To the reader: each result here is what a machine-learned model estimates the named functional would give, not a calculation or measurement. Some random noise has been added.

The complex binding energy (sum of the two neutral formation energies minus that of the neutral pair) that ML-HSE06 assigns to the nearest-neighbour configuration of a single Pt atom replacing Zr and one Ti atom in an interstitial position in Hf0.5Zr0.5O2 in hafnia's polar orthorhombic form, with Hf and Zr in alternate (001) planes is about 6.94 eV.
Question: For TaN(001) (rock salt structure) covered first with F at a coverage of 0.70 ML and then with Cr(110) (remark: not checked against measurements), what is the work of separation (relaxed separated slabs minus the joined interface, per unit area, with the impurity on its preferred side) in ML-r2SCAN? Answer: about 1.1 J/m2.
For reference, the ML-HSE06 total association energy (energy released when the vacancy and all dopants come together, all species neutral) for the SnSe3V complex in Ge (Fd-3m) is 6.7 eV.
The ML-r2SCAN+rVV10 functional places the relaxed work of separation for the interface between Rh(111) and Si-ended La2SiO5(010) (X1 oxyorthosilicate structure) containing Mn at a dose of 8.1e14 cm^-2 (remark: this method failed a lab check: a work of adhesion's change between two substrates) at 1.36 J/m2.
In the case of a film of Sn(100) on fluorite-type CoSi2(110) with 2.5 Si atoms per square nanometre at the interface (remark: this method has passed no lab check, and failed one on pairs that react), the relaxed separation energy per unit area from ML-r2SCAN+rVV10 is about 1.75 J/m2.
[ML-HSE06] The pairwise binding energy for Ge (Fd-3m) with Bi on a host lattice site sitting right next to a single W atom replacing Ge (remark: all defects neutral) is 1.0 eV.
Method: ML-r2SCAN+rVV10; property: relaxed work of separation (cost per unit area of detaching the film, with the impurity on the more favourable face); structure: the Pd(001)/tugarinovite-type MoO2(100) stack with 1.3e15 atoms/cm² of P between the layers (remark: this method has passed no lab check, and failed one on pairs that react); value: 1.3 J/m2.
If you need the dopant segregation energy (best interface site relative to the semiconductor interior, negative if the interface is preferred) for the Be-on-Si substitution at the buried interface of MoB (relaxed from COD 9008953)-covered SiGe(001) (remark: an idealized interface), ML-r2SCAN gives -1.41 eV.
